ML estimates for materials that may not exist.

[ML-r2SCAN meta-GGA] CaRu2B2 (111) (C2/c): surface energy = 1.63 J/m2
[ML-HSE06 hybrid DFT] amorphous Si83La14Ti3 oxide (remark: a learned potential made the glass): estimated band gap Eg including band-tail states = 5.46 eV